formula, symmetry, functional, formation energy [eV per atom]
Ca3MnGaIr2, #6, ML-r2SCAN, -0.5
Th8SbP3O4N4, P3m1, ML-r2SCAN+rVV10, -2.6